largely disordered LuY/ZrO2 stack, interfacial oxygen 7 nm⁻² by ML-DFT-r2SCAN (remark: a learned potential made the glass) → W_sep (unrelaxed) 4.8 J/m2
largely disordered CaPt/SiO2 stack by ML-DFT-r2SCAN (remark: a learned potential made the glass) → W_sep (unrelaxed) 2.7 J/m2